Estimates, from a fitted model

Cs2KPuCl6 has an ML-estimated formation enthalpy of approximately -2.4 eV/atom.

HgO4U has an ML-estimated formation enthalpy of approximately -2.4 eV/atom.